Estimates, from a fitted model

# ML-estimated optical dielectric constant; ML-estimated formation energy [eV per atom]; ML-estimated energy gap [electron-volts]
CoBi₀.₀₅Sb₁.₉₅Te₄ | 30 -0.16 0.26
BaCe₂FeSe₅ | 9 -1.8 0.9
Na₂Cu₂S₃O₉ | 2.8 -1.5 2.9
SiO₁.₉S₀.₁ | 2.3 -3.0 7.6
V₂HgF₁₂ | 2.7 -2.5 3.3
LaInS3 | 7.4 -1.6 1.6
LiCrSe2 | 9 -1.0 0.9
BaTl₂W₂O₈ | 4.1 -2.2 3.7
Ti₂Zn₉B₆O₂₂ | 3.4 -2.4 3.3
Te₃Ge₂ | 13 -0.12 1.0
Yb₂HfV₄Bi₂O₁₈ | 4.4 -2.7 2.8
Tb₆WO₁₂ | 4.1 -3.6 3.4
Si₀.₉₉Ge₀.₀₁C | 6.5 -0.36 2.8
La₂NiS₄ | 8 -1.9 1.5
TiHgSeS2 | 11 -0.9 0.8
ScRhBr6 | 4.5 -1.3 1.9
Cr₃F₁₉Sn₅ | 3.0 -2.6 3.1